These calculated values have been blurred a little, so none is exact.

With approximate r2SCAN (VASP, on a learned potential's structure, cutoff ev: 450, mesh ang: 32), the segregation energy per defect for the Σ5(210) GB of Ir with the loose-site Ir atom replaced by S is -2.7 eV.
When configuration 2 of the (110) twist grain boundary (Σ = 3) of Cu with S inserted in cavity 3 and the tight lattice site left vacant is treated with approximate r2SCAN (VASP, on a learned potential's structure, cutoff ev: 450, mesh ang: 32), the segregation energy per defect is about -0.58 eV.
Within the approximate LDA (VASP, on a learned potential's structure, mesh ang: 32) approximation, the segregation energy per defect for a Σ3(111) CSL boundary in Rh hosting phosphorus in interstitial void no. 1 takes the value about -0.16 eV.
In this work, the segregation energy per defect for a Σ5(210) grain boundary in Rh with S in hole 1 at the approximate r2SCAN (VASP, on a learned potential's structure, cutoff ev: 450, grain ang: 14, mesh ang: 32, relaxed ang: 10, semicore: True) level is -1.8 eV.
